Estimates from a network trained on simulations for real and hypothetical materials (not simulated directly).

crystal; symmetry; method; electron effective mass m* [m0]
C8H24Cl4N2Pd; #136; ML-r2SCAN+rVV10; 4.2
Cl6 Tl2 V1; #139; ML-r2SCAN+U+rVV10; 2.07
Hg2 In1 K1 S4; #23; ML-r2SCAN+rVV10; 0.34
F15 Tm1 Zr3; #2; ML-r2SCAN; 8.0
Be1 C2 Co1 N4; #8; ML-r2SCAN; 3.2
Cd2 Cs1 I5; #43; ML-r2SCAN+rVV10; 0.41
Ag1 Ga1 Hg1 Se3; #20; ML-r2SCAN+rVV10; 0.069
Sr2ZnAs2; Ibam; ML-r2SCAN+rVV10; 0.54
Br2 Cs1 I1 Sn1; #140; ML-r2SCAN+rVV10; 0.193
N3 Na3 Ta1; #12; ML-r2SCAN; 1.38
Co2 Fr1 I8 Sb1; #36; ML-r2SCAN+U+rVV10; 10.3
CdCa3Se4; Pmn21; ML-r2SCAN; 0.32
Ge1 K2 Pa3 Se16 Tl9; #2; ML-r2SCAN+rVV10; 11.2
MgNiW2O8; P1; ML-r2SCAN; 5.7
Cu3 Se3 Y1; #148; ML-r2SCAN; 0.70
strontium tungstate (SrWO4); #88; ML-r2SCAN+rVV10, without spin-orbit coupling, over all directions; 2.8